Rough figures, taken from calculations and perturbed at random

Within approximate HSE06, Ta_int, q = +5 in ZnO (wurtzite) (remark: In r2SCAN a form with the displaced host atom further from the guest, or the host further rearranged, lies up to 0.8 eV below the lowest compact form) is found to have a diffusion barrier (within the (0 0 1) plane) of 1.41 eV.
Interstitial Cr in charge state +1 in zinc-blende ZnS (unpaired electrons: 5) was studied in approximate r2SCAN, where its rate-limiting migration barrier (in all three dimensions) equals 0.27 eV.